Calculated results with some random noise added

According to approximate hybrid DFT (HSE06), an O-on-C substitution in 3C-SiC (space group #216) has a charge-state transition level (+1/0) referenced to the VBM of 2.3 eV.